CuAlSnO4 (I-4, tetragonal), Al monovacancy
functional: ML-DFT-HSE06
remark: further charges may be stable
transition level above valence band (+1/0): 0.3 eV

K2Mo2O7 (P-1, triclinic), interstitial Mo
functional: ML-DFT-HSE06
remark: further charges may be stable
transition level above valence band (+1/0): 4.1 eV

Sr2Tl(CO3)2F3 (Pbcn, orthorhombic), substitutional N on the O site
functional: ML-DD-RSH-CAM
remark: further charges may be stable
transition level above valence band (+1/0): 2.4 eV

K2CeAs2O6 (P-3m1), Ce on K's site
functional: ML-r2SCAN with HSE06 band edges
remark: further charges may be stable
transition level above valence band (+1/0): 2.4 eV

Zn3BeO4 (Pmn21), Al on Zn's site
functional: ML-DFT-HSE06
remark: further charges may be stable
transition level above valence band (+1/0): 3.5 eV

Zn3Mo2O9 (P21/m, monoclinic), H at an interstitial site
functional: ML-DFT-HSE06
remark: further charges may be stable
transition level above valence band (+1/0): 3.3 eV

NaBH4 (P42/nmc), Pm on Na's site
functional: ML-DFT-HSE06
remark: further charges may be stable; 4f levels left out
transition level above valence band (+1/0): 6.2 eV

NaZnPO4 (P21/c, monoclinic), interstitial O
functional: ML-DFT-HSE06
remark: further charges may be stable
transition level above valence band (+1/0): 0.9 eV